# Properties predicted by machine learning for real and hypothetical materials (not calculations)

Within ML-r2SCAN meta-GGA, V_B[0] in BeMg₃YB₂₇ (space group Cm, #8) (B-rich) is found to have a formation energy E_f of 3.14 eV.
V_In[0] in InSr₂Ge₃ (space group Pnma, #62) (In-rich) was studied in ML-r2SCAN meta-GGA, where its formation energy E_f equals 1.17 eV.